Rough figures, taken from calculations and perturbed at random.

We report the approximate DFT-HSE06 three-dimensional migration energy for migration of the Si_Ga–V_Ga pair in zinc-blende GaAs (charge state -2) as about 2.58 eV.
The approximate r²SCAN+rVV10 with HSE06 band edges data give the VBO (AlN − RbErS₂) for P63mc AlN(10-10) on R-3m RbErS2(10-11) (remark: 4f levels left out) as -0.64 eV.
Q: What is the approximate r²SCAN+rVV10 with HSE06 band edges CBO (GaSe − GaS) for GaSe on GaS? A: about -0.15 eV.
The approximate dielectric-dependent hybrid with spin–orbit coupling number for the CBO (LaAl₀.₂₅Sc₀.₇₅O₃ − Ca₀.₅Pb₀.₅TiO₃) of a CaₓPb₁₋ₓTiO₃ (x = 0.5)/LaAlₓSc₁₋ₓO₃ (x = 0.25) heterostructure, pseudomorphic on Ca₀.₅Pb₀.₅TiO₃(001) (remark: this method failed a lab check: barrier for electrons) is about 2.31 eV.
The approximate DFT-r2SCAN data give the migration energy in the (0 0 1) plane for F interstitial migration in hexagonal La₂O₃ (charge state -1) as 0.83 eV.
Approximate DFT-r2SCAN energy at the top of the highest solute-atom jump for migration of the W_Ag–V_Ag pair in fcc Ag (remark: The lowest form has the vacancy as far from the guest as the definition allows, so they may repel, and be kept together only by the definition): 1.2 eV.
As for a film of TiGe₂ on GaN(101̄0) (remark: this method failed its lab check), the EF − Ev at the interface with approximate r²SCAN with HSE06 band edges comes out at 3.01 eV.
If approximate DFT-HSE06 is used for As on Si's site next to a vacancy of O in alpha-quartz SiO2 (P3221), the resulting transition level ε(0/−1) measured down from the CBM is 2.45 eV.
Question: For S_Si at the a-Ti₀.₅₀(Si,Ge)0.50/Si₀.₅Ge₀.₅ contact (sample 10, plane 1, site 1, neighbors: 2 Ti, 2 Ge, 1 Si), what is the electron SBH shift in approximate r²SCAN (VASP, relaxed, force limit: 0.01)? Answer: about 0.04 eV.
